Values estimated by a neural network for possibly hypothetical materials (not first-principles results).

Pm-3m ScAl3(111) on I41/amd ThCl4(100) by ML-r2SCAN+rVV10 with HSE06 band edges (remark: this method failed a lab check) => electron barrier 0.95 eV
film of rhombohedral Sb(0001) on rhombohedral KTbS2(10-14) by ML-r2SCAN+rVV10 with HSE06 band edges (remark: this method failed a lab check; 4f levels left out) => electron barrier 1.74 eV
film of hexagonal Re(10-11) on orthorhombic CuSbS2(001) by ML-r2SCAN+rVV10 with HSE06 band edges (remark: this method failed a lab check) => electron barrier 0.70 eV
film of cubic Cu(111) on tetragonal Bi2OS2(001) by ML-r2SCAN+rVV10 with HSE06 band edges (remark: this method failed a lab check) => electron barrier -0.44 eV